Surrogate-model predictions

estimated r²SCAN+rVV10 run on tetragonal potassium azide (112) with a tetragonal silver gallium selenide (110) overlayer finished: work of separation = 0.3 J m-2
estimated r²SCAN+rVV10 run on titanium disilicide (001) (Cmcm) with a tetragonal tantalum tetratelluride (110) overlayer finished: work of separation = 0.7 J m-2